Estimates for ideal, clean interfaces

Q: What does ML-predicted r2SCAN+rVV10 give for a P21 Te2O5(10-1)/R-3m KNdTe2(0001) junction?
A: The ideal work of separation is 0.9 J m⁻².

Task: estimate the ML-predicted r2SCAN+rVV10 result for P213 RhSi(110) on Pnma Sb2Se3(100) (remark: this method failed a lab check: work of separation).
Answer: ideal work of separation 0.7 J m⁻²

Q: What does ML-predicted r2SCAN+rVV10 give for Cr(110) on TaB(101) (CrB structure) (remark: this method has passed no lab check, and failed one on pairs that react)?
A: The ideal work of separation is 3.9 J m⁻².

Task: estimate the ML-predicted r2SCAN+rVV10 result for an Im-3m Na(110)/P63/mmc Nb2AlC(10-10) junction.
Answer: ideal work of separation 0.9 J m⁻²